# Machine-learning estimates (not calculations)

Task: estimate the ML-r2SCAN with HSE06 band edges result for the Si(111)–InBi interface, with segregated In (remark: this method failed a lab check).
Answer: n-type Schottky barrier 0.71 eV

Q: What does ML-r2SCAN with HSE06 band edges give for the Si(110)–ErS interface (remark: this method failed a lab check; 4f levels left out)?
A: The n-type Schottky barrier is 0.74 eV.

Task: estimate the ML-r2SCAN with HSE06 band edges result for the ZnS(110)–WIr interface (remark: this method failed a lab check).
Answer: n-type Schottky barrier 1.32 eV

Task: estimate the ML-r2SCAN with HSE06 band edges result for YPd3 on O-terminated diamond(110) (remark: this method failed a lab check).
Answer: n-type Schottky barrier 3.46 eV

Q: What does ML-r2SCAN with HSE06 band edges give for TiNi on BeTe(110) (remark: this method failed a lab check)?
A: The n-type Schottky barrier is 1.38 eV.

Q: What does ML-r2SCAN with HSE06 band edges give for the Si(111)–Au2Bi interface (remark: this method failed a lab check)?
A: The n-type Schottky barrier is 0.72 eV.

Task: estimate the ML-r2SCAN with HSE06 band edges result for the 6H-SiC(0001)–TiCu interface (remark: this method failed a lab check).
Answer: n-type Schottky barrier 0.94 eV

Q: What does ML-r2SCAN with HSE06 band edges give for the diamond(111)–Sc5Si3 interface (remark: this method failed a lab check)?
A: The n-type Schottky barrier is 4.05 eV.